Surrogate-model predictions for materials that may not exist

a-B$_{2}$O$_{3}$-TiO$_{2}$-SiO$_{2}$ (35.7 mol% SiO$_{2}$ and 27.4 mol% B$_{2}$O$_{3}$, balance TiO$_{2}$) was studied in ML-r2SCAN (remark: a learned potential made the glass), where its static dielectric constant equals 6.53.
amorphous C30Si39B18N13 at 3.048 g/cm³ was studied in ML-r2SCAN (remark: a learned potential made the glass), where its static dielectric constant equals 13.6.
a-Ge$_{37}$Mg$_{50}$S$_{13}$ was studied in ML-r2SCAN (remark: a learned potential made the glass), where its static dielectric constant equals 16.1.
amorphous Ta41Nb35Te24 oxide was studied in ML-r2SCAN (remark: a learned potential made the glass), where its static dielectric constant equals 21.7.
Within ML-r2SCAN, a-Al$_{0.88}$B$_{0.12}$O$_{x}$N$_{y}$ (N/(N+O) = 0.06) (remark: a learned potential made the glass) is found to have a static dielectric constant of 8.1.
Within ML-r2SCAN, a-Ge$_{34}$Se$_{33}$Te$_{33}$ (remark: a learned potential made the glass) is found to have a static dielectric constant of 15.6.
a-Ta$_{0.91}$Al$_{0.09}$O$_{2.41}$ was studied in ML-r2SCAN (remark: a learned potential made the glass), where its static dielectric constant equals 17.2.
Within ML-r2SCAN, amorphous SrO/Al$_{2}$O$_{3}$-doped TiO$_{2}$ (15.2 mol% SrO and 8.7 mol% Al$_{2}$O$_{3}$) (remark: a learned potential made the glass) is found to have a static dielectric constant of 22.3.